{"formula": "Dy₃HfTiZn₃Co₃", "sg": "P4̄m2", "xc": "ML-DFT (r2SCAN)", "shear modulus [GPa]": 43.7}
{"formula": "NaLi₂SbS₄", "sg": "P1̄", "xc": "ML-DFT (r2SCAN)", "mean electron effective mass [m_e]": 1.09}
{"formula": "KMg3BiP4", "sg": "Pnma", "xc": "ML-r²SCANh", "static dielectric constant": 12.3}
{"formula": "amorphous Fe63P24Pb13", "xc": "ML-DFT (r2SCAN)", "remark": "a learned potential made the glass; the modulus is about 15% above a fully relaxed glass's", "Young's modulus [GPa]": 95}